ML estimates for known or invented materials (not first-principles results).

ML-r2SCAN+rVV10 predicts that cubic Pt (110) on top of monoclinic BiVO4 (110) (remark: this method failed a lab check) has a work of separation of 1.21 J/m².
ML-r2SCAN+rVV10 predicts that orthorhombic CuTe (001) on top of tetragonal BaSrTi2O6 (100) [perovskite (110)], lattice match 3 (remark: this method failed a lab check) has a work of separation of 0.31 J/m².
ML-HSE06 predicts that Cs16Mn7CdS16 (P3m1) has an electronic permittivity of 3.73.
ML-r2SCAN+rVV10 with HSE06 band edges predicts that I4/mmm SrGa4(112) on R3c ZnSnO3(11-20) (remark: this method failed a lab check) has an electron barrier of -0.20 eV.
ML-r2SCAN gives the neutral bismuth vacancy in SiHf3Bi6 (P2_1/m) (in the bismuth-rich limit) a formation energy of 0.87 eV.
ML-r2SCAN+rVV10 predicts that I41/a CaWO4(001) on Pnma Fe3C(110), fit 2 (remark: this method failed a lab check) has a work of separation of 1.23 J/m².
ML-r2SCAN predicts that the Al2O3–Ni3Ti interface, with 7 interfacial O atoms per nm² (remark: a learned potential made the glass) has a unrelaxed work of separation of 2.94 J/m².
ML-r2SCAN gives KTl2MoF6 (Fm-3m) (absolute temperature 300 K) an isotopically pure lattice thermal conductivity of 0.63 W/(m K).